Values estimated by a neural network for real and hypothetical materials (not first-principles results).

ML-r2SCAN+rVV10 gives the (101) face of orthorhombic GeSe in Pnma, #62 (from the bulk band edges) an E_vac − E_VBM of 5.0 eV.
ML-DFT (r2SCAN) predicts that the (112̄0) face of hexagonal MgAl₂SiC₃ in P6₃mc, #186 (from the bulk band edges) has an E_vac − E_VBM of 4.8 eV.
ML-hybrid DFT (HSE06) gives the (010) face of orthorhombic K₂NaBiAs₂ in Ibam, #72 (from the bulk band edges) an E_vac − E_VBM of 2.7 eV.
ML-hybrid DFT (HSE06) gives the (010) surface of V2OCl4 in Pmmn (from the bulk band edges) an E_vac − E_VBM of 7.6 eV.
ML-DFT (r2SCAN) predicts that the (110) surface of Ag8TiSe6 in P1 (from the bulk band edges) has an E_vac − E_VBM of 5.6 eV.
ML-hybrid DFT (HSE06) predicts that the (101̄) face of monoclinic ordered Ba₀.₇₅Ca₀.₂₅Cu₂GeS₄ in Pm, #6 (from the bulk band edges) has an E_vac − E_VBM of 5.2 eV.
ML-DFT (r2SCAN) predicts that the (01-11) surface of RbZnIn2P3 in P3 (from the bulk band edges) has an E_vac − E_VBM of 4.1 eV.
ML-r2SCAN+rVV10 gives the (010) face of monoclinic Na₂Au₂P₂O₆ in C2/m, #12 (from the bulk band edges) an E_vac − E_VBM of 5.2 eV.
ML-hybrid DFT (HSE06) gives the (011) surface of SrCuO2(O2) in P-1 (from the bulk band edges) an E_vac − E_VBM of 6.5 eV.
ML-DFT (r2SCAN) predicts that the (100) surface of YTlO2Te in Cmc21 (from the bulk band edges) has an E_vac − E_VBM of 4.6 eV.
ML-DFT (r2SCAN) predicts that the (0001) face of rhombohedral Ca₃Al₂O₆ in R3̄m, #166 (from the bulk band edges) has an E_vac − E_VBM of 4.9 eV.
ML-DFT (r2SCAN) predicts that the (100) face of orthorhombic Ca₃S₂P₄ in Pmm2, #25 (from the bulk band edges) has an E_vac − E_VBM of 4.2 eV.
ML-r2SCAN+rVV10 gives the (001) face of monoclinic CsSr₄YAs₄ in P2₁/c, #14 (from the bulk band edges) an E_vac − E_VBM of 2.4 eV.
ML-hybrid DFT (HSE06) gives the (103) face of orthorhombic Ra₂SrO₃ in Fddd, #70 (from the bulk band edges) an E_vac − E_VBM of 3.8 eV.
ML-hybrid DFT (HSE06) gives the (100) face of orthorhombic SrF₂ (from the bulk band edges) an E_vac − E_VBM of 9.6 eV.
ML-DFT (r2SCAN) gives the (201) surface of SiTe2 in Pna21 (from the bulk band edges) an E_vac − E_VBM of 5.5 eV.
ML-DFT (r2SCAN) predicts that the (001) surface of Ho2O3 in C2/m (from the bulk band edges) (remark: 4f levels left out) has an E_vac − E_VBM of 6.4 eV.
ML-hybrid DFT (HSE06) predicts that the (101̄0) face of trigonal RaSb₂O₆ in P3̄1m, #162 (from the bulk band edges) has an E_vac − E_VBM of 7.9 eV.
ML-DFT (r2SCAN) predicts that the (100) face of triclinic Si₂Ge₇MoO₂₀ in P1, #1 (from the bulk band edges) has an E_vac − E_VBM of 6.8 eV.
ML-DFT (r2SCAN) gives the (201) face of monoclinic Ca₇AgZn₈O₁₆ in Pm, #6 (from the bulk band edges) an E_vac − E_VBM of 4.4 eV.
ML-hybrid DFT (HSE06) predicts that the (001) face of triclinic C₉H₁₉B₁₀N in P1̄, #2 (from the bulk band edges) has an E_vac − E_VBM of 6.5 eV.
ML-hybrid DFT (HSE06) predicts that the (112̄) face of monoclinic Cs₆PtGa₄S₁₀ in C2/m, #12 (from the bulk band edges) has an E_vac − E_VBM of 4.6 eV.
ML-DFT (r2SCAN) predicts that the (001) surface of Cs2CrO4 in Pnma (from the bulk band edges) has an E_vac − E_VBM of 5.6 eV.
ML-DFT (r2SCAN) gives the (101) surface of Mg6TiO8 in Cmcm (from the bulk band edges) an E_vac − E_VBM of 5.9 eV.
ML-hybrid DFT (HSE06) predicts that the (001) surface of H3P5O9 in P-1 (from the bulk band edges) has an E_vac − E_VBM of 7.4 eV.
ML-hybrid DFT (HSE06) gives the (031) face of orthorhombic Sr₂₄TiGe₇O₄₀ in Imm2, #44 (from the bulk band edges) an E_vac − E_VBM of 5.1 eV.
ML-hybrid DFT (HSE06) predicts that the (111̄) face of monoclinic PbHfSi₂O₇ in C2, #5 (from the bulk band edges) has an E_vac − E_VBM of 7.9 eV.
ML-r2SCAN+rVV10 predicts that the (110) face of orthorhombic Hg₂BeS₃ in Cmc2₁, #36 (from the bulk band edges) has an E_vac − E_VBM of 6.0 eV.
ML-DFT (r2SCAN) gives the (110) face of cubic BaPbF₆ in Fm3̄m, #225 (from the bulk band edges) an E_vac − E_VBM of 9.7 eV.
ML-hybrid DFT (HSE06) gives the (100) face of monoclinic C₃H₃F₃N₄ in P2₁/c, #14 (from the bulk band edges) an E_vac − E_VBM of 7.5 eV.
ML-r2SCAN+U predicts that the (100) surface of MnTa2F12 in P-1 (from the bulk band edges) has an E_vac − E_VBM of 8.6 eV.
ML-r2SCAN+U predicts that the (010) face of monoclinic Rb₃VF₆ in P2₁/c, #14 (from the bulk band edges) has an E_vac − E_VBM of 4.5 eV.